Neural-network predictions for known or invented materials (not first-principles results):

cubic AlAs (110) on top of cubic SrTiO$_{3}$ (100) by ML-r2SCAN+rVV10 with HSE06 band edges -> VBO (film − the substrate) 2.68 eV
cubic CaO (100) on top of cubic C (100) by ML-r2SCAN+rVV10 with HSE06 band edges -> VBO (film − the substrate) -0.09 eV
trigonal AgScSe$_{2}$ (10$\bar{1}$0) on top of cubic BaTe (100) by ML-r2SCAN+rVV10 with HSE06 band edges -> VBO (film − the substrate) 0.17 eV
I-43m Li3NbO4(110) on Cmcm Al2TiO5(010) by ML-r2SCAN+rVV10 with HSE06 band edges -> VBO (film − the substrate) 0.39 eV
cubic CuI (110) on top of rhombohedral Cs$_{2}$O (10$\bar{1}$4) by ML-r2SCAN+rVV10 with HSE06 band edges -> VBO (film − the substrate) -1.01 eV
I4/mmm Ba2SnO4(001) on F-43m TiNiSn(100), fit 2 by ML-r2SCAN+rVV10 with HSE06 band edges -> VBO (film − the substrate) -2.66 eV
Fm-3m SrS(100) on Cc Cu2GeSe3(010) by ML-r2SCAN+rVV10 with HSE06 band edges -> VBO (film − the substrate) -1.31 eV
C2/c SrAl4O7(100) on P21/m ZrSe3(001) by ML-r2SCAN+rVV10 with HSE06 band edges -> VBO (film − the substrate) -0.79 eV
cubic BaSnO$_{3}$ (100) on top of cubic CrN (100) by ML-r2SCAN+rVV10 with HSE06 band edges -> VBO (film − the substrate) -2.51 eV
P2/c NiWO4(120) on R-3m LiRhO2(0001) by ML-r2SCAN+rVV10 with HSE06 band edges -> VBO (film − the substrate) -2.16 eV
rhombohedral NaTmS$_{2}$ (10$\bar{1}$4) on top of rhombohedral Al$_{2}$O$_{3}$ (01$\bar{1}$2), fit 2 by ML-r2SCAN+rVV10 with HSE06 band edges (remark: 4f levels left out) -> VBO (film − the substrate) 2.28 eV
tetragonal Cu$_{2}$CdSiTe$_{4}$ (001) on top of monoclinic La$_{2}$SiO$_{5}$ (10$\bar{1}$) by ML-r2SCAN+rVV10 with HSE06 band edges -> VBO (film − the substrate) 2.89 eV
trigonal MgI$_{2}$ (0001) on top of orthorhombic SnWO$_{4}$ (010), fit 3 by ML-r2SCAN+rVV10 with HSE06 band edges -> VBO (film − the substrate) -1.34 eV
orthorhombic Si$_{2}$CN$_{4}$ (100) on top of kesterite-type Cu$_{2}$ZnSnS$_{4}$ (001) by ML-r2SCAN+rVV10 with HSE06 band edges -> VBO (film − the substrate) -1.79 eV
B3 AlSb (110) on top of cubic KBr (100) by ML-r2SCAN+rVV10 with HSE06 band edges -> VBO (film − the substrate) 2.88 eV
R-3m SnSb2Te4(0001) on Pnma BaSi2O5(100) by ML-r2SCAN+rVV10 with HSE06 band edges -> VBO (film − the substrate) 1.72 eV